Approximate values: calculated results with some random noise added.

The value we adopt for the approximate r²SCAN with HSE06 band edges Schottky barrier height for holes of a TiN contact on InP(100) (remark: this method failed a lab check: a barrier's change between two contacts on one III–V crystal; this method failed a lab check: a barrier's change between two nitrides or other such compounds on Si or Ge) is about 1.66 eV.
The Schottky barrier height for holes for NiPd on amorphous Al2O3 (remark: a learned potential made the glass; doubtful), according to approximate r²SCAN with HSE06 band edges, is 3.43 eV.
The approximate r²SCAN with hybrid band edges prediction for the valence band step from the insulator to the semiconductor of a Ga$_2$O$_3$/GaSb stack (remark: a learned potential made the glass; this method failed its lab check) is 4.41 eV.
For a BaSi contact on α-Ga$_2$O$_3$(0001) (remark: this method failed its lab check), the Schottky barrier height for holes at the approximate r²SCAN with HSE06 band edges level of theory is about 4.21 eV.
Result for I-43d Y2C3(100) on Pm-3m KNiF3(100) (remark: this method failed a lab check: a barrier's change between two metals on one substrate), approximate r²SCAN+rVV10 with HSE06 band edges level, Schottky barrier height for holes: about 4.4 eV.
Applied to Fm-3m VN(100) on Fm-3m GeTe(100) (remark: this method failed a lab check: a barrier's change between two metals on one substrate), approximate r²SCAN+rVV10 with HSE06 band edges gives the Schottky barrier height for holes as 0.1 eV.
For reference, the approximate r²SCAN+rVV10 with HSE06 band edges Schottky barrier height for holes for triclinic HfZrO$_4$(110) [baddeleyite (110)] contacted by Ti$_3$Al(10-10) (remark: this method failed a lab check: a barrier's change between two metals on one substrate) is 4.64 eV.
